Approximate values from a learned model for known or invented materials (not simulated directly).

Formula  Symmetry  Functional  Modulus of rigidity [GPa]
tetragonal RhAg2FeSc2Ca  I-4m2, #119  ML-DFT-r2SCAN  29.7